Estimates from a network trained on simulations for known or invented materials.

Formula, Space group, Theory, Visible light transmission (VLT) through a 10 nm film [%]
Nb₂O₄F, "R3̄m, No. 166", ML-r2SCAN, 97
AsIrAl₆, "P4/mmm, No. 123", ML-r2SCAN, 18.3
CoNi₅Si, "P4/mmm, No. 123", ML-r2SCAN, 19.4
Ca₁₅YAlAg₃, "P3m1, No. 156", ML-r2SCAN, 54.1